Machine-learning estimates, not calculations

estimated r²SCAN+rVV10 predicts that Na(110)/Ni3Sn4(001) has a work of separation of 1.14 J/m².

estimated r²SCAN+rVV10 predicts that PtCoO2(01-12)/ZrH2(101) has a work of separation of 2.75 J/m².

estimated r²SCAN+rVV10 predicts that CaZn2As2(10-11)/LaOF(001) has a work of separation of 1.04 J/m².

estimated r²SCAN+rVV10 predicts that the olivine-type BeAl2O4(100)–Ru(0001) interface (remark: this method failed a lab check: a work of adhesion's change between two substrates) has a work of separation of 1.69 J/m².